| Formula | Theory | Remark | εs |
|---|---|---|---|
| melt-quenched amorphous La20.5Si10.8B8.8O48.5N11.4 | ML-DFT (r2SCAN) | a learned potential made the glass | 16.5 |
| melt-quenched amorphous Hf-Lu-La-O (cation ratio Hf:Lu:La = 67:23:10) | ML-DFT (r2SCAN) | a learned potential made the glass | 18.6 |
| melt-quenched amorphous P/B-doped SnO2 (15 cation % P and 5 cation % B) | ML-DFT (r2SCAN) | a learned potential made the glass | 12.5 |
| amorphous Y40B29Hf17Al14 oxynitride with 5% N | ML-DFT (r2SCAN) | a learned potential made the glass | 13.6 |
| melt-quenched amorphous lanthanum-arsenic-selenium (54 at.% La, 29 at.% As and 17 at.% Se) | ML-DFT (r2SCAN) | a learned potential made the glass | 23.4 |
| amorphous Ga53In30Co17 oxide | ML-DFT (r2SCAN) | a learned potential made the glass | 13.3 |
| melt-quenched amorphous Zr-Zn-Si-O (cation ratio Zr:Zn:Si = 54:30:16) | ML-DFT (r2SCAN) | a learned potential made the glass | 17.4 |
| melt-quenched amorphous Zr-Ga-Ta-Al-O (cation ratio Zr:Ga:Ta:Al = 53:23:16:8) | ML-DFT (r2SCAN) | a learned potential made the glass | 18.9 |
| melt-quenched amorphous tin-tellurium-selenium (4 at.% Sn, 50 at.% Te and 46 at.% Se) | ML-DFT (r2SCAN) | a learned potential made the glass | 25.1 |
| melt-quenched amorphous Ta-Si-Zr-O (cation ratio Ta:Si:Zr = 44:41:15) | ML-DFT (r2SCAN) | a learned potential made the glass | 10.5 |
| melt-quenched amorphous P-La-O (cation ratio P:La = 55:45) | ML-DFT (r2SCAN) | a learned potential made the glass | 12.1 |
| amorphous Sn57In20Si16Al7 oxide | ML-DFT (r2SCAN) | a learned potential made the glass | 12.8 |
| melt-quenched amorphous Hf-Zr-B-O (cation ratio Hf:Zr:B = 74:15:11) | ML-DFT (r2SCAN) | a learned potential made the glass | 18.5 |
| melt-quenched amorphous Al-Ba-Ta-O (cation ratio Al:Ba:Ta = 46:36:18) | ML-DFT (r2SCAN) | a learned potential made the glass | 11.8 |
| amorphous Sb21Se10S69 | ML-DFT (r2SCAN) | a learned potential made the glass | 11.9 |
| amorphous Si65H24N11 at 2.355 g/cm³ | ML-DFT (r2SCAN) | a learned potential made the glass | 14.1 |
| amorphous Ge30Sb36Te34 | ML-DFT (r2SCAN) | a learned potential made the glass | 38.4 |
| melt-quenched amorphous Si24.4Ti14.3O28.8N32.5 | ML-DFT (r2SCAN) | a learned potential made the glass | 12.8 |
| melt-quenched amorphous Si24Y12.2Al4.5O32N27.3 | ML-DFT (r2SCAN) | a learned potential made the glass | 11.3 |
| melt-quenched amorphous Si-Al-Ge-O (cation ratio Si:Al:Ge = 69:21:10) | ML-DFT (r2SCAN) | a learned potential made the glass | 4.49 |
| melt-quenched amorphous Si-K-B-O (cation ratio Si:K:B = 61:32:7) | ML-DFT (r2SCAN) | a learned potential made the glass | 5.49 |
| melt-quenched amorphous Ga-Sn-In-Zn-O (cation ratio Ga:Sn:In:Zn = 39:38:17:6) | ML-DFT (r2SCAN) | a learned potential made the glass | 13.9 |
| melt-quenched amorphous Hf-Zr-Y-O (cation ratio Hf:Zr:Y = 55:36:9) | ML-DFT (r2SCAN) | a learned potential made the glass | 21.0 |
| melt-quenched amorphous Si-Ta-Te-Zr-O (cation ratio Si:Ta:Te:Zr = 69:23:6:2) | ML-DFT (r2SCAN) | a learned potential made the glass | 6.46 |